Estimates, from a fitted model

Columns: ML-estimated lattice constant c [Å]; ML-estimated volume per atom [Å³]
rhombohedral LiZn2BO3Cl2 (R32, No. 155): 27.2, 17.20
AlSi2 (P6222): 5.2, 16.77
MoTe0.05S1.95 (P63/mmc): 12.9, 17.87
tetragonal As2CeCu (P4/nmm, No. 129): 9.8, 20.0
BaLa2FeS5 (I4/mcm): 13.4, 24.1
trigonal YMg2Sb2 (P-3m1, No. 164): 7.5, 27.5
hexagonal FO12Sb3Sr5 (P6_3/m, No. 176): 7.9, 15.15
tetragonal LiV3Zn4O12 (I-42d, No. 122): 9.2, 11.68